Surrogate-model predictions

Crystal, Theory, Remark, Interfacial work of separation [J/m^2]
D0a Cu3Al (100)/tetragonal CuAlSe2 (101), surrogate r²SCAN+rVV10, this method failed a lab check: work of separation, 1.2